According to ML-r2SCAN meta-GGA, tetragonal In-Hf-Au compound In4HfAu5 (P4/mmm) has a shear elastic modulus of 18.5 GPa. According to ML-r²SCAN+rVV10, glassy TiAlZrOx (Ti:Al:Zr = 77:15:8) (remark: a learned potential made the glass) has an E_form of -3.32 eV atom⁻¹.